Estimates, from a fitted model

Table. ML-estimated elastic constant C12 [gigapascals].
Pt₀.₄O₀.₆ 199
TiF 53
B12Ta 148
RbNa₂NbF₈ 18.1
F2 3.57
Ca₃Al₂Ge₃S₁₂ 32.2
As0.1Sb0.9 26.8
CeSn₆Pd₆ 82